At the ML-G0W0 with spin-orbit coupling level, SnIn7O9F7 (P2) shows an estimated energy gap of 3.43 eV. At the ML-GW (G₀W₀@r²SCAN) level, C₆Cl₄O₂ (P2₁/c) shows an estimated energy gap of 4.85 eV. According to ML-HSE06, CsP₂PdSi₇ (P2₁/m) has an estimated energy gap of 0.00 eV. At the ML-HSE06 level, Cl₄Na₂Sr (Cmcm) shows an estimated energy gap of 6.38 eV. According to ML-HSE06, As₂In₃Li₄Sb₃Zn (R3̄m) has an estimated energy gap of 0.35 eV. According to ML-HSE06, O₃PbSe₂ (Pbca) has an estimated energy gap of 3.86 eV. At the ML-HSE06 level, Br₂Ca₂FH (P4̄m2) shows an estimated energy gap of 5.50 eV. At the ML-HSE06 level, Al₂InP₃ (P2₁/m) shows an estimated energy gap of 2.13 eV. At the ML-HSE06 level, BiCo3O6 (Cmcm) shows an estimated energy gap of 2.99 eV. According to ML-HSE06, C5H8NO3PS (P21/c) has an estimated energy gap of 4.37 eV. At the ML-HSE06 level, AgGeAsSe3 (Cc) shows an estimated energy gap of 1.50 eV. At the ML-DD-r²SCANH with spin-orbit coupling level, GdO₅TiTl (P2₁/c) shows an estimated energy gap of 3.84 eV. According to ML-HSE06, C₁₁H₉Cl₂NO₅ (P1̄) has an estimated energy gap of 3.37 eV. According to ML-HSE06, Ba4Sr2Zn3N6 (Amm2) has an estimated energy gap of 1.09 eV. At the ML-HSE06 level, B₂H₃C₃ClO (P1̄) shows an estimated energy gap of 4.10 eV. According to ML-HSE06, Br₄Cl₆SnW (C2/c) has an estimated energy gap of 1.80 eV. According to ML-HSE06, Au₄Hf₂Sn₄Zr (I4̄2m) has an estimated energy gap of 0.67 eV. According to ML-HSE06, Sc5ZnAuO4 (P3m1) has an estimated energy gap of 0.00 eV. According to ML-HSE06, Li3Mn2(P2O7)2 (P-6) has an estimated energy gap of 5.16 eV. At the ML-HSE06 level, Br₄Cl₂K₂Os (C2/m) shows an estimated energy gap of 1.56 eV. According to ML-HSE06, As₃Ce₈S₃Sc₆Se₁₂ (Cmmm) has an estimated energy gap of 0.00 eV. According to ML-HSE06, As₂GePd (P2₁2₁2₁) has an estimated energy gap of 0.00 eV. According to ML-HSE06, Cu₆Ga₄O₂₄Rh₄SrY (P2/m) has an estimated energy gap of 0.05 eV. At the ML-GW (G₀W₀@HSE06) level, BaS₄Zn₃ (P2) shows an estimated energy gap of 3.72 eV. According to ML-HSE06, Ac₂Rb₃Te₆Y (C2/m) has an estimated energy gap of 2.42 eV. According to ML-GW (G₀W₀@r²SCAN), KLi2VS4 (Ama2) has an estimated energy gap of 3.36 eV. According to ML-HSE06, YPdAgSi2 (I-4m2) has an estimated energy gap of 0.00 eV. At the ML-HSE06 level, O₄TaY (P2₁/c) shows an estimated energy gap of 4.95 eV. At the ML-HSE06 level, Al₆La₄O₁₆Sr (Pm) shows an estimated energy gap of 5.33 eV. According to ML-GW (G₀W₀@HSE06), CaInSi3BP6 (P3m1) has an estimated energy gap of 0.82 eV. According to ML-HSE06, Li2Pa2C2SeS (R-3m) has an estimated energy gap of 1.30 eV. According to ML-GW (G₀W₀@r²SCAN), Zn2SnSiAs4 (I-4) has an estimated energy gap of 1.42 eV.